Surrogate-model predictions

The Si_Al-Si_Al complex in corundum (Al2O3) was studied in estimated HSE06, where its binding energy (positive if they attract) (Fermi level at the conduction band's bottom) equals 0.21 eV.
Within surrogate HSE06, the C_Zr substitutional defect immediately neighbouring a single Be interstitial in monoclinic ZrO2 (P21/c) is found to have a charge-neutral pair binding energy of 3.45 eV.
Within surrogate HSE06, substitutional Al on the Hf sublattice next to a N atom at an interstitial site in monoclinic HfO2 (P21/c) is found to have a binding energy for E_F pinned at the conduction band's bottom of -0.15 eV.
Within ML-estimated r2SCAN, Sn on interstitial sites, q = +1 in SiC (P63mc) (4H) is found to have a kinetic barrier to long-range diffusion of 3.14 eV.
Within ML-HSE06, Au substituting for Si adjacent to substitutional Hf on the Si site in silicon is found to have a binding energy (positive if they attract) (Au_Si(0) + Hf_Si(0) → Au_Si–Hf_Si(0)) of 0.7 eV.
La on Si's site next to O on N's site in β-Si3N4 was studied in surrogate HSE06, where its binding energy (positive if they attract) (La_Si(-1) + O_N(+1) → La_Si–O_N(0)) equals 2.09 eV.
Within surrogate r2SCAN, the +1 state of interstitially diffusing P in GeO2 (α-quartz) is found to have a migration barrier of 1.35 eV.